# Predictions of a model fitted to DFT for real and hypothetical materials (not simulated directly)

[ML-r2SCAN with HSE06 band edges] Ca10SnAs8 (Pm), As vacancy (remark: further charges may be stable): (0/+1) defect level above the top of the valence band = 1.04 eV
[ML-hybrid DFT (HSE06)] Ba3Y2WO9 (P-3m1): predicted electronic band gap = 3.96 eV
[ML-DFT (r2SCAN)] Hf14Sc21Ta4Ti (I-4, No. 82): plasma energy ħω_p = 1.61 eV
[ML-hybrid DFT (HSE06)] N (Fd-3m, No. 227), interstitial Sc atom (Sc_i) (remark: further charges may be stable): (0/+1) defect level above the top of the valence band = 5.27 eV
[ML-DFT (r2SCAN)] amorphous silicon aluminum oxynitride (Al/(Si+Al) = 0.4, N/(N+O) = 0.23) (remark: a learned potential made the glass): predicted E_g including tail states = 3.75 eV
[ML-DFT (r2SCAN)] Sc4Ti9Ga12Ge3 (R-3, No. 148): formation energy per atom = -0.59 eV atom⁻¹
[ML-r2SCAN with HSE06 band edges] Li5ReO6 (C2/m, No. 12), Li-site vacancy (VLi), growth conditions most conducive to defect formation (remark: further charges may be stable): defect formation enthalpy with the Fermi energy at midgap = 1.28 eV
[ML-r2SCAN+rVV10] film of RuAl (110) on CoSi (110) (remark: this method failed a lab check): work of separation per unit area = 4.11 J/m2